Surrogate-model predictions

A complex of Cd replacing a Hf atom and Na at a Hf site in monoclinic HfO2 was studied in ML-predicted HSE06, where its binding energy for Cd_Hf(-2) + Na_Hf(-1) → Cd_Hf–Na_Hf(-3) equals 0.41 eV. Within ML-predicted HSE06, Cd at a site normally held by Be as a nearest neighbour of the N_O substitutional defect in wurtzite BeO (P63mc) is found to have a complex binding energy, Cd_Be(+1) + N_O(+2) → Cd_Be–N_O(+3) of 0.57 eV. A complex of an extra Cu atom between lattice sites and an extra Mn atom between lattice sites at nearest-neighbour separation in silicon was studied in ML-estimated HSE06, where its E_B (neutral) equals 0.87 eV. Within ML-predicted HSE06, the Mg_Si-Ta_Si pair in sinoite (Si2N2O) is found to have a complex binding energy with E_F at the conduction band's bottom of -0.88 eV. Within ML-predicted HSE06, As on Si's site next to interstitial N in α-quartz SiO2 (P3221) is found to have an energy lowering upon pairing, As_Si(+1) + N_i(-1) → As_Si–N_i(0) of 2.57 eV. Nb at a site normally held by Mo immediately neighbouring F occupying one S site in 2H-MoS2 (P63/mmc) was studied in surrogate HSE06, where its binding energy at E_F = mid-gap equals 0.63 eV. Within ML-predicted HSE06, the As_O-La_Zr complex in HfZrO4 (Pc) (an ordered alloy) is found to have a binding energy (positive if they attract) (As_O(+7) + La_Zr(-1) → As_O–La_Zr(+6)) of 1.65 eV. A complex of hafnium replacing a gallium atom and a Sn_Ga substitution in wurtzite GaN was studied in surrogate HSE06, where its neutral binding energy equals -0.31 eV. Within ML-estimated HSE06, a Cl_O substitution next to a Li atom occupying a Ga site in β-Ga2O3 is found to have a binding energy associated with Cl_O(+1) + Li_Ga(+1) → Cl_O–Li_Ga(+2) of 0.79 eV. Br replacing C neighboring vanadium replacing Si in 4H-carborundum (P6₃mc, hexagonal) was studied in ML-estimated HSE06, where its binding energy of the complex (positive = bound) for Br_C••• + vanadium_Si× -> (Br_C-vanadium_Si)••• equals 1.05 eV. Within ML-HSE06, the nearest-neighbour configuration of Br substituting for Ge and an interstitial N atom in α-Ge is found to have a binding energy (positive if they attract) (between neutral defects) of 1.37 eV. Within surrogate HSE06, a Be_C substitution paired with Br in place of one C atom in diamond is found to have a binding energy at E_F = the valence band's top of 3.79 eV. Be substituting for In in the first coordination shell of a single Al atom replacing In in InGaZnO4 (P2/m) (an ordered alloy) was studied in ML-estimated HSE06, where its neutral-state association energy equals 0.12 eV. Ga at a site normally held by Zn directly beside a single Cu interstitial in zinc-blende ZnS (F-43m) was studied in ML-predicted HSE06, where its binding energy in the neutral charge state equals 1.39 eV. Within ML-predicted HSE06, Sr substituting for Al directly beside Sc occupying one Al site in α-Al2O3 is found to have a binding energy (attraction positive) for Sc_Al(0) + Sr_Al(-1) → Sc_Al–Sr_Al(-1) of 0.19 eV. Lanthanum on the cadmium site next to a Ni_i interstitial in zinc-blende CdTe was studied in ML-predicted HSE06, where its reaction energy gain for La_Cd(+1) + Ni_i(+1) → La_Cd–Ni_i(+2) equals -0.23 eV. Cl on O's site next to S on O's site in litharge-type SnO was studied in surrogate HSE06, where its binding energy (positive if they attract) (Cl_O(+1) + S_O(0) → Cl_O–S_O(+1)) equals 0.06 eV. Within ML-HSE06, a single Cd atom replacing Al adjacent to C at a site normally held by Al in 2H-AlN is found to have a pair binding energy at total charge -1 of 0.63 eV. The N-on-P substitution and F substituting for P on neighbouring sites in zinc-blende GaP was studied in surrogate HSE06, where its energy lowering upon pairing, F_P(-2) + N_P(0) → F_P–N_P(-2) equals 0.46 eV. Within estimated HSE06, boron in place of one nitrogen atom next to barium at a boron site in bulk hexagonal BN is found to have a binding energy at E_F = the conduction band's bottom of -0.66 eV. Within ML-predicted HSE06, copper substituting for indium next to titanium replacing an indium atom in In0.5Ga0.5As, with In and Ga in alternate (001) planes (the real alloy is mostly random) is found to have a binding energy associated with Cu_In(-1) + Ti_In(+1) → Cu_In–Ti_In(0) of 0.32 eV. The Zr_Ti-Mn_i pair in rutile TiO2 was studied in ML-predicted HSE06, where its binding energy of the pair in charge state +3 equals 0.06 eV. A single As atom replacing O adjacent to Ga occupying one Sn site in rutile SnO2 was studied in ML-estimated HSE06, where its binding energy for As_O(+3) + Ga_Sn(-1) → As_O–Ga_Sn(+2) equals 2.62 eV. Within ML-predicted HSE06, the Al_W-Ni_W complex in bulk 2H-WS2 is found to have a binding energy of the neutral pair of 0.19 eV.